- LaAlTeO6 [P-31c]: ML-r2SCAN characteristic Debye temperature Θ 490 K
- NaSrMg [Imma]: ML-r2SCAN characteristic Debye temperature Θ 205 K
- Ni4B2Ru2Rh11 [Pmm2]: ML-r2SCAN characteristic Debye temperature Θ 461 K
- MoO₅ [P321]: ML-r2SCAN characteristic Debye temperature Θ 306 K
- Mn₂Pd₉Cu [P4/mmm]: ML-r2SCAN characteristic Debye temperature Θ 308 K
- Zr2AuSn6 [Cmmm]: ML-r2SCAN characteristic Debye temperature Θ 256 K
- CuMn₃Sn₂S₈ [R3m]: ML-r2SCAN characteristic Debye temperature Θ 300 K
- Y₇ScP₂S₆ [Pmm2]: ML-r2SCAN characteristic Debye temperature Θ 426 K
- C₆H₆Br₂O₂ [P2₁/c]: ML-r2SCAN+rVV10 characteristic Debye temperature Θ 243 K
- In₅Ga₁₅CoAu₃ [Cmmm]: ML-r2SCAN characteristic Debye temperature Θ 199 K
- PrFe2GeC [Cmcm]: ML-r2SCAN characteristic Debye temperature Θ 414 K
- Mn₃Au₅ [Cmmm]: ML-r2SCAN characteristic Debye temperature Θ 215 K
- NiIr2O6 [P321]: ML-r2SCAN+U characteristic Debye temperature Θ 535 K
- Sr₆AsP₂N [Pmmn]: ML-r2SCAN+rVV10 characteristic Debye temperature Θ 278 K
- Nb₂CdCu₂AgS₆ [I4̄2m]: ML-r2SCAN characteristic Debye temperature Θ 243 K
- Sr₂ZnMoO₆ [Fm3̄m]: ML-r2SCAN characteristic Debye temperature Θ 488 K